crystal; space group; case; method; remark; result
monoclinic ZnCr2Se4; Cm; Li at an interstitial site; an ML model of the study of a defect (r²SCAN+rVV10, against HSE06's band edges); further charges may be stable; energy of formation of the defect with the Fermi energy at the gap centre, in the growth limit that favours it 0.5 eV
Ba2SrAs4; Fdd2; C on As's site, in the growth that favours it most; ML-r²SCAN+rVV10 with HSE06 band edges; further charges may be stable; defect formation energy with E_F halfway between the VBM and CBM 3.3 eV
triclinic MgZn2In3Al4SnSbN12; P1; vacancy on the N sublattice; an ML model of the study of a defect (r²SCAN, against HSE06's band edges); further charges may be stable; energy of formation of the defect with the Fermi energy at the gap centre, in the growth limit that favours it 1.4 eV
hexagonal gallium monophosphide; P6_3mc; Sn incorporated on the Ga sublattice, in the growth that favours it most; ML-r²SCAN with HSE06 band edges; further charges may be stable; defect formation energy with E_F halfway between the VBM and CBM 0.5 eV
orthorhombic Cd2ZnSe3; Imm2; Sm incorporated on the Cd sublattice, in the growth that favours it most; ML-r²SCAN+rVV10 with HSE06 band edges; further charges may be stable; defect formation energy with E_F halfway between the VBM and CBM 0.8 eV
tetragonal bismuth tungsten oxide; P4_2/mnm; F incorporated on the O sublattice; an ML model of the study of a defect (r²SCAN, against HSE06's band edges); further charges may be stable; energy of formation of the defect with the Fermi energy at the gap centre, in the growth limit that favours it -0.6 eV
orthorhombic BaB2Se6; Cmce; As incorporated on the Se sublattice, in the growth that favours it most; ML-r²SCAN with HSE06 band edges; further charges may be stable; defect formation energy with E_F halfway between the VBM and CBM 1.3 eV
Al2AsP; R3m; P on Al's site, in the growth that favours it most; ML-r²SCAN with HSE06 band edges; further charges may be stable; defect formation energy with E_F halfway between the VBM and CBM 1.8 eV
HfOS; P213; Sb on Hf's site, in the growth that favours it most; ML-r²SCAN with HSE06 band edges; further charges may be stable; defect formation energy with E_F halfway between the VBM and CBM 1.9 eV
monoclinic magnesium metaphosphate; C2/c; Al incorporated on the Mg sublattice, in the growth that favours it most; ML-r²SCAN with HSE06 band edges; further charges may be stable; defect formation energy with E_F halfway between the VBM and CBM 0.7 eV
cubic ZnHg3Se4; P-43m; Sc incorporated on the Hg sublattice, in the growth that favours it most; ML-r²SCAN with HSE06 band edges; further charges may be stable; defect formation energy with E_F halfway between the VBM and CBM 0.2 eV
tetragonal Ca6Mg2SiGe3; I4mm; Ca self-interstitial, in the growth that favours it most; ML-r²SCAN with HSE06 band edges; further charges may be stable; defect formation energy with E_F halfway between the VBM and CBM 2.1 eV
Ta2O5; C2/c; Fe on Ta's site, in the growth that favours it most; ML-r²SCAN with HSE06 band edges; further charges may be stable; defect formation energy with E_F halfway between the VBM and CBM 1.5 eV
rhombohedral Ca3Al3As5; R-3c; Sc incorporated on the Al sublattice, in the growth that favours it most; ML-r²SCAN+rVV10 with HSE06 band edges; further charges may be stable; defect formation energy with E_F halfway between the VBM and CBM 0.6 eV
ScAl3N4; Cm; C on N's site, in the growth that favours it most; ML-r²SCAN with HSE06 band edges; further charges may be stable; defect formation energy with E_F halfway between the VBM and CBM 1.2 eV
monoclinic CuBSeS; Cc; Mn incorporated on the B sublattice, in the growth that favours it most; ML-r²SCAN with HSE06 band edges; further charges may be stable; defect formation energy with E_F halfway between the VBM and CBM 0.4 eV